compound	space group	case	theory	remark	IP [eV]
H23C11N9O4	P-1	(011) surface plane	ML-r2SCAN meta-GGA	-	5.88
CsCuGeSe3	Fddd	(101) surface	ML-r2SCAN meta-GGA	-	4.14
C24H20O2Hf8S16	P-1	(010) surface plane	ML-r²SCAN+rVV10	-	5.47
aluminum phosphide	F-43m	(110) surface plane	ML-r²SCAN+rVV10	-	5.97
AgSO4·H2O	P-1	(001) surface	ML-r2SCAN meta-GGA	-	7.40
Sr2HgN2	I4/mmm	(001) surface plane	ML-r2SCAN meta-GGA	-	2.37
Na2HfBr6	Cmc21	(510) surface	ML-r²SCAN+rVV10	-	7.12
MgAl2Ta2O9	Cc	(11-1) surface plane	ML-r2SCAN meta-GGA	-	7.24
CsGdCdTe3	Cmcm	(010) surface	ML-r²SCAN+U	-	3.12
Sr4HgO5	I4	(130) surface plane	ML-r2SCAN meta-GGA	-	3.76
CuBeInTe3	I-42d	(110) surface plane	ML-r²SCAN+rVV10	-	5.02
lithium hafnate	Cmmm	(111) surface plane	ML-r2SCAN meta-GGA	-	5.67
CdInAlSe4	I-4	(100) surface	ML-r²SCAN+rVV10	-	6.20
MgCdP2S6	P-31c	(0001) surface plane	ML-r²SCAN+rVV10	-	6.72
Pr2W3N6	P63/mcm	(0001) surface plane	ML-r2SCAN meta-GGA	4f levels left out	2.33
K4Ge5Bi4Se2S16	P-1	(112) surface plane	ML-r²SCAN+rVV10	-	5.41
BaCaTe2	P3m1	(11-20) surface plane	ML-r²SCAN+rVV10	-	4.65
KBe2(ScO3)F2	R32	(0001) surface plane	ML-r2SCAN meta-GGA	-	4.90
Bi3AsTe6	Pm	(010) surface	ML-r2SCAN meta-GGA	-	4.98
Sn2Sb2Te5	P-3m1	(0001) surface	ML-r²SCAN+rVV10	-	4.91
SrScZrN3	C2/c	(13-1) surface plane	ML-r2SCAN meta-GGA	-	3.25
MgSnMoO6	P42nm	(100) surface plane	ML-r²SCAN+rVV10	-	7.92
MnVFe2Ag7O10	Pna21	(100) surface plane	ML-r2SCAN meta-GGA	-	5.14
Ba4GaTaO8	Cmmm	(010) surface plane	ML-r2SCAN meta-GGA	-	3.29
CdS	Pnnm	(010) surface	ML-r2SCAN meta-GGA	-	6.31
Sm3BiO6	Ia-3	(111) surface	ML-r2SCAN meta-GGA	4f levels left out	4.80
SrNdO2F	Pnma	(121) surface plane	ML-r2SCAN meta-GGA	4f levels left out	4.72
Nd2GeI2	P-3m1	(0001) surface plane	ML-r²SCAN+rVV10	4f levels left out	4.88
Mg2SbAs3	Imm2	(010) surface	ML-r²SCAN+rVV10	-	5.26
Ba2ThO4	Pbam	(041) surface	ML-r2SCAN meta-GGA	-	3.68
Cd2SeO	P-4m2	(110) surface plane	ML-r2SCAN meta-GGA	-	5.92
yttrium nitride	P63mc	(10-10) surface plane	ML-r2SCAN meta-GGA	-	3.09